Surrogate-model predictions

cubic BaF2(110) on top of orthorhombic BaPdS2(110) by estimated r2SCAN+rVV10 -> interface separation energy 0.6 J/m²
cubic CdTe(110) on top of tetragonal AgInS2(110) by estimated r2SCAN+rVV10 -> interface separation energy 0.4 J/m²
interface between V(110) and MoB(112) by estimated r2SCAN+rVV10 (remark: this method has passed no lab check, and failed one on pairs that react) -> work of interfacial separation per unit area 5.4 J/m²
orthorhombic BaAg2(011) on top of orthorhombic SrCO3(001) by estimated r2SCAN+rVV10 (remark: this method failed a lab check: work of separation) -> interface separation energy 1 J/m²
hexagonal close-packed Os(10-10) on top of rhombohedral Ba2NF(10-14) by estimated r2SCAN+rVV10 (remark: this method failed a lab check: work of separation) -> interface separation energy 2.1 J/m²
tetragonal NbAs(001) on top of orthorhombic Hf3AlN(021) by estimated r2SCAN+rVV10 -> interface separation energy 4.3 J/m²
cubic CuCl(100) on top of cubic NaCl(100) by estimated r2SCAN+rVV10 -> interface separation energy 0.4 J/m²
hexagonal YSi2(10-10) on top of rhombohedral RbNdS2(10-11) by estimated r2SCAN+rVV10 (remark: this method failed a lab check: work of separation) -> interface separation energy 0.4 J/m²
trirutile ZnSb2O6(100) on top of cubic RbCl(100) by estimated r2SCAN+rVV10 -> interface separation energy 0.4 J/m²
tetragonal VNi3(101) on top of monoclinic MgGeO3(110) by estimated r2SCAN+rVV10 (remark: this method failed a lab check: work of separation) -> interface separation energy 1.6 J/m²
monoclinic Ni3Sn4(100) on top of cubic SrHg(100) by estimated r2SCAN+rVV10 -> interface separation energy 2.1 J/m²
Fm-3m TiN(100) on P4/nmm NaMgAs(101) by estimated r2SCAN+rVV10 (remark: this method failed a lab check: work of separation) -> interface separation energy 0.9 J/m²
interface between Al3Sc(111) and SrHfO3(001) by estimated r2SCAN+rVV10 (remark: this method failed a lab check: a work of adhesion's change between two substrates) -> work of interfacial separation per unit area 1.3 J/m²
cubic Nb3Sn(111) on top of rock-salt NbN(100) by estimated r2SCAN+rVV10 -> interface separation energy 2.7 J/m²
Pnnm OsAs2(101) on F-43m ZnTe(100) by estimated r2SCAN+rVV10 -> interface separation energy 1.2 J/m²
CuAu-type NbIr(101) on top of hexagonal Ti(10-10) by estimated r2SCAN+rVV10 -> interface separation energy 4.7 J/m²